Machine-learning estimates, not calculations

Formula & Functional & Work of separation [J/m²] \\
\hline
Ni$_3$N(0001) [P6$_3$22]/Pd(110) [Fm$\bar{3}$m] & ML-predicted r²SCAN+rVV10 & 3.73 \\
P42/mnm IrO2(101) on Pm-3m TmIn3(111) & ML-predicted r²SCAN+rVV10 & 2.83 \\